About these data: all values are estimated by a machine-learned model of the named method and are neither calculated nor measured. Some random noise has been added.

[ML-r2SCAN+rVV10] The work of separation (relaxed, with the impurity staying on whichever surface gives the lower energy) for the Al3Sc(111)/rock salt-structured TaN(001) interface after the addition of H impurities at 3.5e14 cm⁻² (remark: this method has passed no lab check, and failed one on pairs that react) is 1.7 J/m2.
With the ML-r2SCAN+rVV10 functional, the relaxed work of separation for Ni2B(101) covered first with N at a dose of 5.2e14 cm^-2 and then with Pt(111) (remark: this method has passed no lab check, and failed one on pairs that react) works out to about 2.95 J/m2.
For the relaxed adhesion energy (work per area to split the interface, minimized over which surface keeps the impurity) of a layer of Mg(0001) on a substrate of TiC(001) with 0.75 ML of F sandwiched between them (remark: this method has passed no lab check, and failed one on pairs that react), ML-r2SCAN+rVV10 yields 1.5 J/m2.
What does ML-r2SCAN give for the work of separation (relaxed separated slabs minus the joined interface, per unit area, with the impurity on its preferred side) of the Mo(110)/Si-terminated CoSi(111) stack with 2.0 atoms of Si per square nanometre between the layers (remark: not checked against measurements)? 3.2 J/m2.
When the TiN(001)-on-Ta3N5(110) interface carrying Cl at 4.4 atoms per nm² (remark: this method failed its lab check) is treated with ML-r2SCAN+rVV10, the work of separation is 0.8 J/m2.
When an overlayer of Ag(111) on La2SiO5(-101) with Ti at 9.0 atoms per nm² at the buried interface (remark: this method failed a lab check: a work of adhesion's change between two substrates) is treated with ML-r2SCAN+rVV10, the work of adhesion (energy per area to part the interface into relaxed surfaces, leaving the impurity where the energy is lower) is about 1.76 J/m2.
With exchange and correlation described by ML-r2SCAN, the work of adhesion (energy per area to part the interface into relaxed surfaces, leaving the impurity where the energy is lower) for the Pt(111)/YOF(0001) junction incorporating B at 1/2 monolayer coverage (remark: not checked against measurements) is about 0.54 J/m2.
According to ML-r2SCAN, the relaxed work of separation (cost per unit area of detaching the film, with the impurity on the more favourable face) for Sn(100)/PdCoO2(01-12) with 3.9e14 atoms/cm² of S between film and substrate (remark: not checked against measurements) equals 0.9 J/m2.
In this work, the relaxed separation work for Ag(111) on Mo-terminated Mo3Si(001) with 4.2 atoms of S per square nanometre where the two meet (remark: not checked against measurements) at the ML-r2SCAN level is 0.8 J/m2.
Entry for Ag(111) bonded to Ta-terminated TaB2(0001) with 8.7e14 atoms/cm² of F in between (remark: this method has passed no lab check, and failed one on pairs that react): ML-r2SCAN+rVV10 relaxed separation work = 1.21 J/m2.
The ML-r2SCAN result for the interfacial work of separation (both surfaces relaxed, impurity retained by the one that binds it more strongly) of Al3Sc(111)/C54-structured TiSi2(111) with S at 1/3 monolayer coverage between film and substrate (remark: not checked against measurements) is 0.8 J/m2.
According to ML-r2SCAN+rVV10, the relaxed work of adhesion for the In(101)-on-TiSi-terminated Ti5Si3(0001) interface carrying 9.1 atoms/nm² of F (remark: this method has passed no lab check, and failed one on pairs that react) equals about 1.0 J/m2.
Our ML-r2SCAN estimate of the work of separation after relaxation for Au(111) on TiN(110) with 5.9e14 Cl atoms per square centimetre trapped beneath the film (remark: not checked against measurements) is 0.16 J/m2.
ML-r2SCAN predicts the relaxed separation energy per unit area for a layer of V(110) on a substrate of V-terminated V2AlC(0001) with O at 1/3 monolayer coverage sandwiched between them (remark: not checked against measurements) to be about 4.3 J/m2.
With exchange and correlation described by ML-r2SCAN+rVV10, the relaxed separation energy per unit area for Au(111)/Ni2Si(210) with H at 6.4 atoms per nm² between film and substrate (remark: this method has passed no lab check, and failed one on pairs that react) is 1.9 J/m2.
